Estimated by a model fitted to DFT

[ML-estimated r²SCAN+rVV10] tetragonal Ni₂B(110) on top of Fe2P-type Pd₂Si(112̄1): W_sep = 3.8 J/m^2
[ML-estimated r²SCAN+rVV10] Fm-3m Co2FeAl(100) on I4/mcm Hf2Si(211): W_sep = 4.19 J/m^2
[ML-estimated r²SCAN+rVV10] Cmcm ZrTe5(010) on R-3m SmSI(0001) (remark: this method failed a lab check: work of separation): W_sep = 0.15 J/m^2
[ML-estimated r²SCAN+rVV10] Na(110) on MgWO4(−111) (wolframite structure) (remark: this method failed a lab check: a work of adhesion's change between two substrates): W_sep = 0.8 J/m^2